Machine-learning estimates, not calculations

monoclinic HfO2 in P21/c, one P atom in place of a host O atom directly beside substitutional Ca on the Hf site | ML-HSE06 | binding energy (positive if they attract) (Ca_Hf(-2) + P_O(+5) → Ca_Hf–P_O(+3)): 3.15 eV
4H-SiC, Bi on C's site next to F on C's site | estimated HSE06 | energy lowering upon pairing, Bi_C(-1) + F_C(-1) → Bi_C–F_C(-2): 1.93 eV